crystal & space group & case & theory & result \\
\hline
monoclinic Ba2B2O5 & P21/c, No. 14 & - & ML-r²SCAN & strongest infrared line's intensity 1851 km/mol \\
monoclinic SbIn2AlS6 & C2/c, No. 15 & for T = 300 K & ML-r²SCAN & lattice thermal conductivity (c) 1.15 W/(m K) \\
monoclinic Y2Nb & C2/m, No. 12 & - & ML-r²SCAN & lowest plasma frequency 1.79 eV \\
monoclinic CaLi2GeSeS3 & Cm, No. 8 & - & ML-r²SCAN & r2SCAN gap without the coupling 2.46 eV \\
cubic ScTiNiIr & F-43m, No. 216 & - & ML-r²SCAN & daylight through a 10 nm film 36.0 % \\
trigonal Mg2Al7GaSn2S16 & P31m, No. 157 & - & ML-r²SCAN & vibrational free energy (298 K) 9 meV/atom \\
orthorhombic Ca2SiO4 & Fddd, No. 70 & - & ML-r2SCAN + SOC & r2SCAN gap with the coupling 4.84 eV \\
Zn3AlSb3 & C2/c & - & ML-r2SCAN+rVV10 & rms Fermi velocity 4.68 ×10⁵ m/s \\
ScIn2Hf & P4mm & - & ML-r²SCAN & reflectance (633 nm) 52.6 % \\
tetragonal CaGa2Po4 & I-4, No. 82 & - & ML-r2SCAN+rVV10 shifted to the HSE06 gap & onset of direct absorption at 10 per μm 1.98 eV \\
rhombohedral Sc2IrZn3 & R-3m, No. 166 & - & ML-r²SCAN & interband ε2 (0.5 eV) 55 \\
tetragonal Mg2TeSe & P-4m2, No. 115 & - & ML-r²SCAN & largest shear thickness coupling k2 2.5 % \\
tetragonal Zr2NbRu5Ga2 & P4/mbm, No. 127 & - & ML-r²SCAN & cohesive energy 6.13 eV/atom \\
orthorhombic ScV3Cu3Ir3Pd2 & Pmmm, No. 47 & - & ML-r²SCAN & interband ε2 (3 eV) 21.3 \\
orthorhombic CoRh2O5 & Pnn2, No. 34 & - & ML-r2SCAN+rVV10 & lead of parallel spins over the best other order -5 meV per magnetic atom \\
orthorhombic Sc6Rh5Ce & Cmmm, No. 65 & - & ML-r²SCAN & lowest plasma frequency 2.48 eV \\